Approximate values from a learned model for materials that may not exist (not simulated directly)

ML-r²SCAN+U and HSE06 run on Al₂RuVO₆ [#5] finished: max. longitudinal piezo coefficient d = 2 pC/N
ML-r2SCAN run on PbCuScSe₂O [#63] finished: m_e* along c = 1.1 m_e